| compound | symmetry | system | method | remark | result |
|---|---|---|---|---|---|
| B impurity in Mo at T = 800 K | - | - | ML-DFT-r2SCAN | - | free energy of solute segregation to grain boundaries -2.91 eV |
| Zn₂SiTe₄ | P4̄2m | - | ML-r2SCAN+rVV10 | - | effective mass of holes 0.48 m_e |
| Cu(111)/MgF₂(100) (rutile type) stack | - | - | ML-r2SCAN+rVV10 | this method failed a lab check | work of separation W_sep 0.34 J m⁻² |
| CuBe2BSe4 | Aea2 | - | ML-DFT-r2SCAN | - | ε_s 8.3 |
| La₄IrIn₃ | P4/mmm | - | ML-DFT-r2SCAN | - | formation energy -0.64 eV atom⁻¹ |
| amorphous SiBaAlZrOx (Si:Ba:Al:Zr = 50:31:11:8) | - | - | ML-r2SCAN+rVV10 | a learned potential made the glass | elastic modulus (E) 60 GPa |
| CuZn₂InSe₄ | I4̄2m | Zn antisite on the Cu site (Zn_Cu) | ML-DFT-HSE06 | further charges may be stable | donor level (+/0) above E_v 1.44 eV |
| Li4ZnGa2 | R3m | (11-20) surface | ML-DFT-r2SCAN | - | WF 3.81 eV |
| CsHTeO₃ | P2₁/c | - | ML-DFT-HSE06 | - | predicted bandgap 4.85 eV |
| Si₀.₅Ge₀.₅/AlAs₀.₁₈₇₅Sb₀.₈₁₂₅, (110) orientation, at the in-plane lattice constant of GaAs | - | - | ML-HSE06 + SOC | this method failed a lab check | electron barrier from the first layer into the second layer -0.20 eV |
| Cs₂RbMnMoCl₁₁ | P1̄ | - | ML-r2SCAN+U | - | electron effective mass m* 3.3 m_e |
| CsCu₂Sc₃S₆ | C2/m | - | ML-DFT-r2SCAN | - | predicted bandgap 1.04 eV |
| FeGe16Si6O44(PO4) | C2 | at 300 K | ML-DFT-r2SCAN | - | monoisotopic lattice thermal conductivity 3.02 W/mK |
| Y₂Pd₂Sb(101) | C2/c | - | ML-RPBE | - | ΔE_ads(OH) at the RPBE level -1.70 eV |
| Fe₂V₂O₇ | C2/m | - | ML-DFT-HSE06 | - | ε_∞ 5.49 |
| Rh(001)/Ta₃N₅(011) (pseudobrookite type) stack | - | - | ML-r2SCAN+rVV10 with HSE06 band edges | - | Φ_Bn 0.52 eV |
| Rb₂Na₃Al₆AgO₁₂ | Fdd2 | - | ML-DFT-r2SCAN | - | effective mass of holes 10.8 m_e |
| Sb₃(SeO₃)(SO₄)·H₂O | P2₁/m | - | ML-DFT-HSE06 | - | predicted bandgap 3.97 eV |
| In0.625Ga0.375As/Al0.5625Ga0.4375As0.4375Sb0.5625 on InP(110) | - | - | ML-HSE06 + SOC | this method failed a lab check | hole barrier from the first layer into the second layer -0.18 eV |
| Ta(110)/B₂O₃(011̄1) (trigonal boria type) stack | - | - | ML-r2SCAN+rVV10 with HSE06 band edges | - | Φ_Bn 3.28 eV |
| Al₄SnON₂ | Pca2₁ | - | ML-DFT-r2SCAN | without LO-TO splitting | highest optical phonon frequency at Γ 758 cm-1 |
| rhombohedral Bi(0001)/cubic ZrO₂(111) | - | - | ML-r2SCAN+rVV10 with HSE06 band edges | this method failed a lab check | Φ_Bn 1.16 eV |
| amorphous B63Hf37 oxynitride with 44% N | - | - | ML-DFT-r2SCAN | a learned potential made the glass | low-frequency dielectric constant 11.2 |
| Lu₆WO₁₂ | R3̄ | neutral O vacancy (V_O), O-rich | ML-DFT-r2SCAN | - | energy of formation 6.06 eV |